Machine-learning estimates for possibly hypothetical materials (not simulated directly).

ML-r2SCAN+rVV10 gives ruthenium(0001) bonded to barium fluoride (110) (fluorite type) (remark: this method failed a lab check) an ideal work of separation of 0.48 J/m2.
ML-r2SCAN+rVV10 predicts that platinum(001) bonded to lithium gallate (010) (β-NaFeO2 type) (remark: this method failed a lab check) has an ideal work of separation of 1.59 J/m2.
ML-r2SCAN+rVV10 gives tungsten(110) bonded to disilicon dinitride oxide (110) (sinoite type) (remark: this method failed a lab check) an ideal work of separation of 2.39 J/m2.
ML-r2SCAN+rVV10 predicts that lead(111) bonded to Al2SiO5(101) (andalusite type) (remark: this method failed a lab check) has an ideal work of separation of 0.36 J/m2.